Read every value below as a machine-learned estimate of what the stated method would give, not as a calculation or measurement. Some random noise has been added.

Based on ML-predicted HSE06, the pair binding energy (neutral charge states, negative if unbound) for Cr on a host lattice site adjacent to the Cl interstitial in Si (Fd-3m) is estimated at 1.78 eV.
In this work, the binding energy (separated minus paired, all defects neutral) for a complex of a single Y atom replacing Ge and a single Li atom replacing Si at nearest-neighbour separation in SiGe, ordered as zinc blende (the real alloy is random) at the ML-predicted HSE06 level is about 3.10 eV.
If ML-predicted HSE06 is used for substitutional Cu on the Ge site and interstitial B side by side in germanium, the resulting neutral complex binding energy is 2.9 eV.
Result for the Na_i defect with a single Mo interstitial as its nearest neighbour in Si (Fd-3m), ML-predicted HSE06 level, neutral complex binding energy: about 0.3 eV.
We consider Pd occupying one Ge site and the Sn-on-Si substitution on neighbouring sites in SiGe, for which the ML-predicted HSE06 complex binding energy (sum of the two neutral formation energies minus that of the neutral pair) is 0.6 eV.
For the 1NN complex of the Au_Si substitutional defect with Ag at a site normally held by Si in silicon (remark: all defects neutral), the ML-predicted HSE06 pair binding energy is about 0.9 eV.
Note on the complex formed when a single Pd interstitial joins a vacant site bordered by one S in substitutional positions in germanium: interstitial detachment energy (cost of moving the added interstitial far from the cluster, all species neutral) with ML-predicted HSE06 is 3.18 eV.
As for the complex formed when the Ru interstitial joins the vacancy-dopant cluster Se4V in Si (Fd-3m) (remark: all defects neutral), the stepwise interstitial binding energy with ML-predicted HSE06 comes out at 1.0 eV.
